# Neural-network predictions for real and hypothetical materials (not simulated directly)

Task: estimate the ML-r2SCAN+U and HSE06 result for NiPd3O4 (Pnnm).
Answer: ε_inf 8.00